Estimated by a model fitted to DFT

molybdenite (MoS2) [P63/mmc], titanium substituting for molybdenum beside a calcium atom occupying a molybdenum site
functional: estimated HSE06
binding energy (positive if they attract) (Fermi level at the conduction band's bottom): -1.32 eV

beta-Ga2O3, Se on O's site next to interstitial F
functional: surrogate HSE06
pair binding energy at total charge +3: 2.04 eV